Machine-learning estimates, not calculations

| crystal | functional | remark | result |
|---|---|---|---|
| P63/mmc Mo2GaC(0001) on Fm-3m CoSi2(110) | surrogate r2SCAN+rVV10 | - | work of separation per unit area 4.9 J/m^2 |
| Pm-3m K3AuO (110)/I-42m Cu2CdGeTe4 (110) | surrogate r2SCAN+rVV10 | - | work of separation per unit area 0.8 J/m^2 |
| Im-3m Ta (110)/Pnnm RuAs2 (010) | surrogate r2SCAN+rVV10 | this method failed a lab check: work of separation | work of separation per unit area 3.9 J/m^2 |
| Cmc2_1 WP2 (010)/Fm-3m LiI (100) | surrogate r2SCAN+rVV10 | this method failed a lab check: work of separation | work of separation per unit area 0.2 J/m^2 |
| I4/mcm CuAl2 (101)/P2_1/m ZrTe3 (001) | surrogate r2SCAN+rVV10 | - | work of separation per unit area 0.9 J/m^2 |
| Ag (111) coating on B-terminated ScB2 (0001) | surrogate r2SCAN+rVV10 | this method has passed no lab check, and failed one on pairs that react | interface separation energy 2.9 J/m^2 |
| P6/mmm YbSi2(11-21) on Fm-3m ZrC(100) | surrogate r2SCAN+rVV10 | - | work of separation per unit area 2.3 J/m^2 |
| Fm-3m CrN (100)/I4/mmm SnF4 (001) | surrogate r2SCAN+rVV10 | - | work of separation per unit area 1.2 J/m^2 |
| P6_3/mmc Ti3Al (10-10)/C2/c SrGa4O7 (100) | surrogate r2SCAN+rVV10 | this method failed a lab check: work of separation | work of separation per unit area 3.7 J/m^2 |
| P6_3/mmc Zr (0001)/Fd-3m Si (110) | surrogate r2SCAN+rVV10 | this method failed a lab check: work of separation | work of separation per unit area 3.6 J/m^2 |
| P6_3/mmc Ti2GaC (0001)/Fm-3m Cs2TeBr6 (100) | surrogate r2SCAN+rVV10 | this method failed a lab check: work of separation | work of separation per unit area 0.7 J/m^2 |
| Fm-3m TiN (100)/Im-3m K (100) | surrogate r2SCAN+rVV10 | - | work of separation per unit area 0.4 J/m^2 |
| Pm-3m VIr3 (100)/Pnnm NiSb2 (010) | surrogate r2SCAN+rVV10 | - | work of separation per unit area 3.4 J/m^2 |
| F-43m CdS (110)/P-3m1 CaCd2Sb2 (0001) | surrogate r2SCAN+rVV10 | - | work of separation per unit area 0.6 J/m^2 |
| R-3m Ca2AsI (10-14)/P2_1/m ZrS3 (001) | surrogate r2SCAN+rVV10 | - | work of separation per unit area 0.4 J/m^2 |
| P-6m2 WC(10-10) on Im-3m Na(100) | surrogate r2SCAN+rVV10 | - | work of separation per unit area 1.5 J/m^2 |